Calculated results with some random noise added

Within approximate HSE06, W on the Hf site next to the Zr vacancy in Hf0.5Zr0.5O2 in hafnia's polar orthorhombic form, with Hf and Zr in alternate (001) planes (remark: v_Zr(0) can rearrange into a lower defect; the host may rearrange around v_Zr(0); v_Zr can rearrange into a lower defect; a level of W_Hf–v_Zr may be missing) is found to have a binding energy (positive if they attract) (between neutral defects) of 3.7 eV.
The C_O-In_Ga pair in β-Ga2O3 was studied in approximate HSE06, where its charge-neutral pair binding energy equals -0.63 eV.
Within approximate HSE06, N on O's site next to interstitial F in monoclinic ZrO2 in P21/c (remark: N_O–F_i(0) can rearrange into a lower defect; N_O–F_i can rearrange into a lower defect; F_i can rearrange into a lower defect) is found to have a charge-conserving binding energy for N_O(+1) + F_i(-1) → N_O–F_i(0) of 1 eV.
Within approximate HSE06, Ga occupying one Si site as a nearest neighbour of Hf substituting for Si in alpha-quartz SiO2 in P3221 (remark: Ga_Si–Hf_Si(+1) has rearranged away from the named sites; the host may rearrange around Ga_Si–Hf_Si(+1)) is found to have a binding energy of the +1 complex of 0.68 eV.
Within approximate HSE06, the Be_In substitutional defect as a nearest neighbour of a vacancy on the P sublattice in zinc-blende InP in F-43m is found to have a binding energy, neutral complex from neutral partners of 2.21 eV.
Within approximate HSE06, a nearest-neighbor pair of Be at a B site and substitutional Be on the B sublattice in hexagonal BN is found to have a defect-pair binding energy for Be_B(-1) + Be_B(-1) → Be_B–Be_B(-2) of -1.64 eV.
Within approximate HSE06, the F_O-V_La complex in hexagonal La2O3 in P-3m1 (remark: F_O–v_La can rearrange into a lower defect) is found to have a binding energy associated with F_O(+1) + v_La(-3) → F_O–v_La(-2) of 1 eV.
Nitrogen in place of one carbon atom next to a nitrogen atom occupying a carbon site in 4H-SiC in P63mc was studied in approximate HSE06, where its stabilization energy of the pair in N_C(+1) + N_C(+1) → N_C–N_C(+2) equals -0.74 eV.
Mg substituting for Hf directly beside In occupying one Hf site in monoclinic HfO2 was studied in approximate HSE06 (remark: the host may rearrange around In_Hf–Mg_Hf(0)), where its binding energy with pair and constituents neutral equals 0.97 eV.
The Mo_In-F_i pair in bixbyite In2O3 in Ia-3 was studied in approximate HSE06 (remark: F_i can rearrange into a lower defect), where its neutral-state association energy equals 2.75 eV.
The Li_Zn-H_i pair in zinc-blende ZnSe was studied in approximate HSE06, where its binding energy, neutral complex from neutral partners equals 3.1 eV.
An extra H atom between lattice sites and O occupying one F site side by side in alpha-CaF2 was studied in approximate HSE06, where its binding energy of the complex formed via O_F(-1) + H_i(-1) → O_F–H_i(-2) equals -0.76 eV.